Provenance: each value below was estimated by a machine-learned model emulating the named method, and none was calculated or measured. Some random noise has been added.

The entry for Ge containing an interstitial Fe atom attached to a single Al2V defect (remark: all defects neutral) records the ML-estimated HSE06 stepwise interstitial binding energy as 2.7 eV.
For the Pb/Si(111) heterointerface hosting Te on a host lattice site (remark: an idealized interface), the interfacial segregation energy (energy at the preferred interface site, taking the semiconductor interior as zero) at the ML-estimated r2SCAN level of theory is -2.06 eV.
According to ML-estimated r2SCAN, the dopant segregation energy (positive if the dopant prefers the semiconductor interior to every interface site) for the ZrSi/Ge(110) heterointerface hosting interstitial F (remark: an idealized interface) equals about -1.14 eV.
The entry for the Pt interstitial adjacent to a single C atom replacing O in SiO2 (P3221) records the ML-estimated HSE06 defect-pair binding energy (all species neutral, positive for attraction) as about 5.8 eV.
